Surrogate-model predictions

| Compound | Symmetry | Case | Method | Remark | Result |
|---|---|---|---|---|---|
| rhombohedral AlLaO$_{3}$ | No. 167 | gallium–nitrogen complex (Ga$_{\mathrm{Al}}$–N$_{\mathrm{i}}$) | ML-estimated HSE06 hybrid DFT | shallow levels aren't counted | transition level below conduction band (0/-1) 2.68 eV |
| diamond cubic Si | Fd-3m | Te on Si's site next to vanadium (V, which isn't a vacancy) on Si's site | estimated HSE06 hybrid DFT | - | binding energy (positive if they attract) (Te_Si(0) + vanadium_Si(0) → Te_Si–vanadium_Si(0)) 1.45 eV |